Estimated by a model fitted to DFT

We ran ML-predicted r²SCAN+rVV10 on YF<sub>3</sub>(010) grown on ZnGeP<sub>2</sub>(110) and found that its work of separation (WoS) is 0.3 J m-2.

We ran ML-predicted r²SCAN+rVV10 on Fm-3m HoTe(100) on P4/mcc NbTe4(100) and found that its work of separation (WoS) is 0.8 J m-2.

We ran ML-predicted r²SCAN+rVV10 on PtIn<sub>2</sub>(110) grown on LuNbO<sub>4</sub>(110) (remark: this method failed a lab check: work of separation) and found that its work of separation (WoS) is 0.8 J m-2.

We ran ML-predicted r²SCAN+rVV10 on CrO<sub>2</sub>(110) grown on Mo(100) and found that its work of separation (WoS) is 3.3 J m-2.

We ran ML-predicted r²SCAN+rVV10 on Y<sub>5</sub>Si<sub>3</sub>(0001) grown on Mg<sub>2</sub>Sn(111) (remark: this method failed a lab check: work of separation) and found that its work of separation (WoS) is 2.1 J m-2.

When Au(111) grown on trigonal GeO<sub>2</sub>(10-10) is calculated with ML-predicted r²SCAN+rVV10 (remark: this method failed a lab check: work of separation), the work of separation (WoS) is 1.5 J m-2.

We ran ML-predicted r²SCAN+rVV10 on Ti<sub>3</sub>Ge(110) grown on HfMo<sub>2</sub>(100) and found that its work of separation (WoS) is 3.9 J m-2.

We ran ML-predicted r²SCAN+rVV10 on Al(100) grown on ThTe(110) and found that its work of separation (WoS) is 1.7 J m-2.

We ran ML-predicted r²SCAN+rVV10 on Nb<sub>3</sub>Se<sub>4</sub>(11-20) grown on tetragonal MoO<sub>2</sub>(001) and found that its work of separation (WoS) is 1.1 J m-2.

We ran ML-predicted r²SCAN+rVV10 on Fm-3m TiC(100) on Fm-3m Tl2PtCl6(100) (remark: this method failed a lab check: work of separation) and found that its work of separation (WoS) is 0.4 J m-2.

When Mg(0001) grown on YCo<sub>5</sub>(11-21) is calculated with ML-predicted r²SCAN+rVV10, the work of separation (WoS) is 2.7 J m-2.

When Mo<sub>3</sub>B<sub>2</sub>(100) grown on HfGe<sub>2</sub>(010) is calculated with ML-predicted r²SCAN+rVV10, the work of separation (WoS) is 3.8 J m-2.